Properties predicted by machine learning:

We ran ML-r2SCAN+rVV10 on Ba8Bi4OCl2 (P-1) and found that its E_f is -1.78 eV/atom. When Cs4NiPd3F12 (Pca21) is calculated with ML-r²SCAN, the E_f is -2.27 eV/atom.